Machine-learning estimates, not calculations

We ran surrogate HSE on a hafnium substitutional on silicon complexed with interstitial vanadium in 4H-SiC (remark: shallow levels aren't counted) and found that its (2+/+) charge transition level below the CBM is 1.75 eV.
We ran ML-HSE on a scandium substitutional on germanium complexed with interstitial carbon in α-quartz GeO2 (remark: shallow levels aren't counted) and found that its (+/0) charge transition level below the CBM is 1.49 eV.
We ran estimated HSE on a calcium substitutional on boron complexed with a scandium substitutional on boron in c-BN (remark: shallow levels aren't counted) and found that its (+/0) charge transition level below the CBM is 4.99 eV.
We ran ML-estimated HSE on a carbon substitutional on oxygen complexed with a tin substitutional on aluminum in sapphire (Al2O3) (remark: shallow levels aren't counted) and found that its (0/-) charge transition level below the CBM is 3.66 eV.